Estimates, from a fitted model

# ML-estimated bandgap [electron-volts]; ML-estimated bulk modulus [GPa]; ML-estimated Hill shear modulus [gigapascals]; ML-estimated melting point [kelvin]; ML-estimated high-frequency dielectric constant
Na2.7K0.3MoClO4 = 4.60 33.2 17 1017 2.62
Cu0.04Li1.96EuGeS4 = 2.51 44.4 25 1283 4.79
Ce5As2S9Cl3 = 2.27 50.1 24 1422 5.5
Zn3Na2(SnSe4)2 = 2.08 25.4 12 968 5.5
Nd4Mg0.01Co2.99O10 = 0.91 155 72 1919 5.8
Sr6AlAs5O20 = 4.97 80 38 1632 2.92
K3NaHg4As4 = 0.17 30.6 17 826 12.0
Na0.02Zr0.98S2 = 1.86 37.5 25 1668 7.6
orthorhombic SrSc2O4 (space group No. 62) = 5.48 151 80 2404 4.03
Sb0.92Nb0.08TiO4 = 2.98 128 72 1540 5.0
Nd3Ta2I3O8 = 3.18 66 33 1876 4.74
DyClO0.3S0.7 = 3.59 59 28 1455 4.41
RbCa9Cr5Si3O23 = 3.07 126 66 2097 3.56
TeI2 = 1.48 13.0 7.6 544 9.0
Gd4AlSbS9 = 2.32 64 30 1507 7.0
RbYSiGe2S6 = 2.46 26.7 16 1091 5.7